Estimated by a model fitted to DFT

1. α-quartz SiO<sub>2</sub>, defect pair of a Fe-on-Si substitution and an O monovacancy: ML-HSE06 pair binding energy (Fe<sub>Si</sub> (q = -1) + V<sub>O</sub> (q = 0) → (Fe<sub>Si</sub>–V<sub>O</sub>) (q = -1), positive means attraction) 0.73 eV
2. α-quartz GeO2 (space group P3121), C on O's site next to a vacancy of O: surrogate HSE06 (remark: shallow levels aren't counted) (1-/0) thermodynamic transition level above the valence band edge 4.35 eV
3. ZrHfO<sub>4</sub> (space group Pc), defect pair of a Ta-on-Zr substitution and a Na interstitial defect, chemically ordered alloy: ML-predicted HSE06 pair binding energy (Ta<sub>Zr</sub> (q = -3) + Na<sub>i</sub> (q = 0) → (Ta<sub>Zr</sub>–Na<sub>i</sub>) (q = -3), positive means attraction) 0.92 eV
4. sinoite (Si<sub>2</sub>N<sub>2</sub>O), defect pair of a Cu-on-Si substitution and a S-on-O substitution: ML-predicted HSE06 pair binding energy (neutral defects, positive means attraction) 2.86 eV